Surrogate-model predictions

| crystal | symmetry | case | method | remark | result |
|---|---|---|---|---|---|
| crystalline InGaZnO4, with Ga and Zn ordered in rows | - | Mn interstitial next to Na substituting for In | ML-HSE06 | - | pair binding energy for a Fermi level at mid-gap 2.83 eV |
| A-La2O3 | - | P-on-La substitution next to the K-on-La substitution | ML-estimated HSE06 | shallow levels aren't counted | E(-4/-5) − E_VBM 5.14 eV |
| zinc-blende CdTe | - | W on the Cd sublattice adjacent to the In_Cd substitutional defect | estimated HSE06 | - | binding energy (positive if they attract) (between neutral defects) 0.12 eV |
| fluorite CaF2 | - | Li in place of one Ca atom beside a Ba atom occupying a Ca site | ML-predicted HSE06 | shallow levels aren't counted | ε(+1/0) measured down from the conduction band edge 8.36 eV |
| Ga2O3 | - | -2 state of substitutional Nb on the Ga sublattice diffusing with a Ga vacancy, β-phase | ML-HSE06 | - | energy barrier for diffusion (excluding formation) 2.46 eV |
| α-Al2O3 | - | Sn on Al's site next to Zn on Al's site | estimated HSE06 | shallow levels aren't counted | +1/0 thermodynamic level below the CBM 7.61 eV |
| 4H-SiC | P63mc | As_C-Si_C pair | surrogate HSE06 | - | binding energy (positive if they attract) (Fermi level at mid-gap) -0.07 eV |
| monoclinic HfO2 | - | Sc_Hf-Be_i pair | ML-HSE06 | - | binding energy for E_F pinned at the host's own trapped hole's level 0.27 eV |
| wurtzite AlN | - | complex of a vacancy on the N site and an extra, interstitial Cl atom | surrogate HSE06 | shallow levels aren't counted | (+1/0) level measured from the valence band maximum 2.9 eV |
| wurtzite GaN | - | Al on the Ga sublattice adjacent to substitutional Br on the N site | estimated HSE06 | - | binding energy (positive if they attract) (Al_Ga(0) + Br_N(+2) → Al_Ga–Br_N(+2)) 0 eV |
| zinc-blende InP | - | F at a site normally held by P paired with the Sn_In substitutional defect at nearest-neighbour distance | ML-predicted HSE06 | - | binding energy for F_P(0) + Sn_In(+1) + e⁻ → F_P–Sn_In(0) 0.82 eV |
| Ge | - | 0 state of Ag interstitial, diamond-cubic | ML-estimated r2SCAN | - | migration enthalpy 0.23 eV |
| silicon | - | P_Si-Si_i complex | estimated HSE06 | shallow levels aren't counted | ε(0/-1) referenced to the valence band edge 0.83 eV |
| LiTaO3 | - | interstitially diffusing La, q = +3, rhombohedral | surrogate r2SCAN | - | migration barrier 2.97 eV |
| InGaAs2 | P-4m2 | Ti interstitial, q = 0, ordered zinc-blende | ML-predicted r2SCAN | - | diffusion barrier 0.84 eV |
| bixbyite In2O3 | Ia-3 | complex of the S_O substitutional defect and the V_In defect at nearest-neighbour separation | ML-predicted HSE06 | shallow levels aren't counted | E(+1/-1) − E_VBM 2.4 eV |
| α-quartz SiO2 | - | P on Si's site next to Sc on Si's site | ML-predicted HSE06 | - | binding energy (positive if they attract) (P_Si(-1) + Sc_Si(-1) → P_Si–Sc_Si(-2)) 0.17 eV |
| orthorhombic Si2N2O | - | V_O defect and W substituting for Si side by side | ML-estimated HSE06 | - | fixed-charge binding energy for W_Si(+2) + v_O(0) → W_Si–v_O(+2) 1.49 eV |
| bulk hexagonal BN | - | complex of Be at a site normally held by B and a single Sn atom replacing B at nearest-neighbour separation | ML-HSE06 | shallow levels aren't counted | +1/0 level relative to the VBM 0.34 eV |
| zinc-blende GaAs | - | Ga on As's site next to interstitial K | ML-estimated HSE06 | - | binding energy with the Fermi level at mid-gap 0.81 eV |
| beta-Si3N4 | P63/m | Ge on the Si site paired with P replacing a Si atom | ML-estimated HSE06 | shallow levels aren't counted | -1/-3 level relative to the VBM 4.99 eV |
| rutile GeO2 | - | Be_i-Ni_i pair | ML-HSE06 | - | binding energy (attraction positive) for Be_i(+2) + Ni_i(+1) → Be_i–Ni_i(+3) -0.69 eV |
| TiO2 | I41/amd | interstitial I diffusion, anatase, charge +3 | ML-predicted r2SCAN | - | migration barrier 1.46 eV |
| 2H-WSe2 | - | nearest-neighbour pair of the W monovacancy and the Sr_W substitutional defect | estimated HSE06 | shallow levels aren't counted | position of the 0/-1 level above the VBM 0.65 eV |